Surrogate-model predictions

Br_O–V_O pair in the +1 charge state in SiO2 (α-quartz) was studied in ML-estimated r2SCAN, where its energy barrier for diffusion (excluding formation) equals 4.74 eV. Within surrogate HSE06, an extra F atom between lattice sites paired with As occupying one Ga site at nearest-neighbour distance in wurtzite GaN [P63mc] (remark: shallow levels aren't counted) is found to have a +1/-1 level below the conduction band minimum of 0.39 eV. Within surrogate HSE06, La on the Hf sublattice next to Cd substituting for Zr in HfZrO4 [Pc] (an ordered alloy) (remark: shallow levels aren't counted) is found to have a E(+2/+1) − E_VBM of 0.26 eV. Within estimated HSE06, the N_O-S_O pair in wurtzite ZnO (remark: shallow levels aren't counted) is found to have an energy of the +1/0 transition above the valence band top of 0.9 eV. Within surrogate HSE06, substitutional fluorine on the oxygen sublattice paired with lanthanum in place of one magnesium atom in MgO [Fm-3m] is found to have a binding energy (positive if they attract) (F_O(+1) + La_Mg(+1) + 2 e⁻ → F_O–La_Mg(0)) of 0.65 eV. Within ML-predicted r2SCAN, Ni migration by the vacancy mechanism in Y2O3 [Ia-3] (bixbyite, on Y's site, paired with a vacancy of Y, charge +4) is found to have a migration enthalpy of 3.05 eV. Within ML-estimated HSE06, a nearest-neighbor pair of interstitial N and Mg substituting for Sr in tetragonal SrTiO3 is found to have a binding energy (positive if they attract) (Mg_Sr(0) + N_i(+2) → Mg_Sr–N_i(+2)) of 0.64 eV. Within ML-estimated HSE06, P on O's site next to Si on Hf's site in monoclinic HfO2 [P21/c] is found to have a binding energy of the complex formed via P_O(-1) + Si_Hf(0) → P_O–Si_Hf(-1) of 1.79 eV. Be on Zn's site next to Ge on Zn's site in zinc-blende ZnS [F-43m] was studied in ML-predicted HSE06 (remark: shallow levels aren't counted), where its transition level above valence band (+2/0) equals 1.71 eV. Mg substituting for Zr paired with a vacancy left by a missing Zr atom at nearest-neighbour distance in monoclinic ZrO2 was studied in surrogate HSE06 (remark: shallow levels aren't counted), where its transition level for -2/-4 relative to the VBM equals 2.23 eV. Within ML-HSE06, a single Zr atom replacing Cd adjacent to N substituting for Te in zinc-blende CdTe is found to have a binding energy associated with N_Te(-1) + Zr_Cd(+2) → N_Te–Zr_Cd(+1) of 0.82 eV. Ca on interstitial sites [+2] in WSe2 (bulk 2H) was studied in ML-predicted r2SCAN, where its migration energy equals 1.51 eV. A complex of the N vacancy and a Si vacancy in β-Si3N4 [P63/m] was studied in ML-HSE06, where its binding energy (positive if they attract) (v_N(-1) + v_Si(-2) → v_N–v_Si(-3)) equals 4.66 eV. Within surrogate HSE06, the Hf_La substitutional defect adjacent to substitutional C on the La site in hexagonal La2O3 is found to have a binding energy for C_La(-4) + Hf_La(+1) → C_La–Hf_La(-3) of 1.04 eV. Within estimated HSE06, the As_Si-Fe_i complex in silicon is found to have a fixed-charge binding energy (q = 0) of 0.09 eV. Within estimated HSE06, a complex of a Mn atom occupying an Al site and substitutional Sc on the Al sublattice in wurtzite AlN is found to have a defect-pair binding energy for Mn_Al(+1) + Sc_Al(0) → Mn_Al–Sc_Al(+1) of 0.1 eV. The Al_In-Cl_O pair in c-In2O3 was studied in ML-estimated HSE06, where its energy lowering upon pairing, Al_In(0) + Cl_O(+1) → Al_In–Cl_O(+1) equals 0.38 eV. Within ML-estimated HSE06, a nearest-neighbor pair of a Cr_i interstitial and yttrium substituting for indium in zinc-blende InP (remark: shallow levels aren't counted) is found to have a +1/0 charge-state transition energy above the VBM of 1.11 eV. Li on La's site next to S on O's site in rhombohedral LaAlO3 [R-3c] was studied in ML-estimated HSE06, where its fixed-charge binding energy for Li_La(0) + S_O(+6) → Li_La–S_O(+6) equals 3.6 eV. Sn on Ga's site next to Ti on Ga's site in zinc-blende GaAs was studied in ML-predicted HSE06, where its binding energy of the complex formed via Sn_Ga(+1) + Ti_Ga(+1) → Sn_Ga–Ti_Ga(+2) equals -0.26 eV. The complex formed by Ge-site W and an interstitial vanadium atom in hexagonal GeO₂ was studied in ML-predicted DFT-HSE06 (remark: shallow levels aren't counted), where its (+/0) CTL above the VBM equals 4.44 eV. A single O vacancy as a nearest neighbour of a single C atom replacing O in theta-Al2O3 was studied in ML-HSE06 (remark: shallow levels aren't counted), where its (+4/+2) level measured from the valence band maximum equals 1.26 eV. Substitutional Re on the Ge site and the As-on-Si substitution side by side in zinc-blende SiGe [F-43m] (an ordered alloy) was studied in ML-estimated HSE06, where its binding energy (positive if they attract) (between neutral defects) equals 0.75 eV. Within surrogate HSE06, a Be atom occupying a Si site paired with a F interstitial in HfSiO4 [I41/amd] (remark: shallow levels aren't counted) is found to have a -1/-2 thermodynamic level (from VBM) of 2.72 eV. Within ML-estimated HSE06, a single Cl interstitial paired with one Ge atom in place of a host Be atom at nearest-neighbour distance in wurtzite BeO [P63mc] is found to have an association energy for Ge_Be(0) + Cl_i(-1) → Ge_Be–Cl_i(-1) of 1.53 eV. Within ML-estimated HSE06, Y substituting for Zn and the N_O substitutional defect side by side in InGaZnO4 [P2/m] (an ordered alloy) is found to have a binding energy, neutral complex from neutral partners of 1.39 eV. Se on C's site next to interstitial H in diamond (C) was studied in surrogate HSE06, where its complex binding energy for total charge +1 equals 2.69 eV. Within surrogate HSE06, Si on the Ga sublattice as a nearest neighbour of substitutional F on the Sb site in zinc-blende GaSb is found to have a E_B (neutral) of 0.82 eV. Within estimated HSE06, vacancy-mediated Lu_B (V_B partner) with charge -3 in cubic BN is found to have a migration barrier of 3.84 eV. Within ML-r2SCAN, Sb migration by the interstitial mechanism in TiO2 [I41/amd] (anatase, charge +3) is found to have a diffusion barrier of 1.49 eV. The H_i-N_i pair in beta-Ga2O3 was studied in ML-HSE06 (remark: shallow levels aren't counted), where its transition level for +2/0 relative to the VBM equals 1.87 eV. Within surrogate HSE06, the Br_P-Cl_i pair in zinc-blende GaP [F-43m] is found to have a binding energy with the Fermi level at the valence band's top of -0.51 eV.